A fitted model's guesses for real and hypothetical materials (not first-principles results):

ScInTe3 (Pnma), In vacancy, in the growth that favours it most
functional: ML-r2SCAN+rVV10 with HSE06 band edges
remark: further charges may be stable
formation energy at the VBM for charge state -1: 1.90 eV

ordered Cd0.75Zn0.25S (P-43m), substitutional N impurity at the S site (N_S), under the most favorable growth conditions for the defect
functional: ML-r2SCAN with HSE06 band edges
remark: further charges may be stable
formation energy at the VBM for charge state -1: 4.04 eV

GaAl3Sb4 (P-43m), Mn on Ga's site, in the growth that favours it most
functional: ML-r2SCAN+rVV10 with HSE06 band edges
remark: further charges may be stable
formation energy at the VBM for charge state -1: 1.23 eV

Bi5CuS8 (C2), Bi vacancy, in the growth that favours it most
functional: ML-r2SCAN+rVV10 with HSE06 band edges
remark: further charges may be stable
formation energy at the VBM for charge state -1: 1.88 eV

Li2GaBSe4 (I-4), substitutional Si impurity at the Ga site (Si_Ga), under the most favorable growth conditions for the defect
functional: ML-r2SCAN with HSE06 band edges
remark: further charges may be stable
formation energy at the VBM for charge state -1: 4.11 eV

Fe2TiSi (Fm-3m), substitutional B impurity at the Si site (B_Si), under the most favorable growth conditions for the defect
functional: ML-r2SCAN with HSE06 band edges
remark: further charges may be stable
formation energy at the VBM for charge state -1: 3.07 eV

Zn2GeSiAs4 (I-4), substitutional Al impurity at the Ge site (Al_Ge), under the most favorable growth conditions for the defect
functional: ML-r2SCAN+rVV10 with HSE06 band edges
remark: further charges may be stable
formation energy at the VBM for charge state -1: 0.43 eV

B2Se2S (R3m), S-on-B antisite defect (S_B), under the most favorable growth conditions for the defect
functional: ML-r2SCAN+rVV10 with HSE06 band edges
remark: further charges may be stable
formation energy at the VBM for charge state -1: 4.70 eV

RbAuSe (Cmcm), H interstitial (H_i), under the most favorable growth conditions for the defect
functional: ML-r2SCAN+rVV10 with HSE06 band edges
remark: further charges may be stable
formation energy at the VBM for charge state -1: 3.36 eV

BaCuSbOSe2 (P2_1/m), substitutional F impurity at the O site (F_O), under the most favorable growth conditions for the defect
functional: ML-r2SCAN with HSE06 band edges
remark: further charges may be stable
formation energy at the VBM for charge state -1: 2.60 eV

Li3BN2 (P2_1/c), substitutional P impurity at the N site (P_N), under the most favorable growth conditions for the defect
functional: ML-r2SCAN with HSE06 band edges
remark: further charges may be stable
formation energy at the VBM for charge state -1: 6.34 eV

NaBaP3O9 (P2_12_12_1), substitutional N impurity at the O site (N_O), under the most favorable growth conditions for the defect
functional: ML-r2SCAN with HSE06 band edges
remark: further charges may be stable
formation energy at the VBM for charge state -1: 4.71 eV

CaAl(BO3)F2 (P-62c), Ca vacancy (V_Ca), under the most favorable growth conditions for the defect
functional: ML-r2SCAN with HSE06 band edges
remark: further charges may be stable
formation energy at the VBM for charge state -1: 6.04 eV

C6H11N15O6 (P-1), F on O's site, in the growth that favours it most
functional: ML-r2SCAN with HSE06 band edges
remark: further charges may be stable
formation energy at the VBM for charge state -1: 3.90 eV

CsCu3TiSe4 (P2), interstitial Cu (Cu_i), under the most favorable growth conditions for the defect
functional: ML-r2SCAN+rVV10 with HSE06 band edges
remark: further charges may be stable
formation energy at the VBM for charge state -1: 3.53 eV

SnIrSe (P2_1), substitutional As impurity at the Se site (As_Se), under the most favorable growth conditions for the defect
functional: ML-r2SCAN with HSE06 band edges
remark: further charges may be stable
formation energy at the VBM for charge state -1: 1.11 eV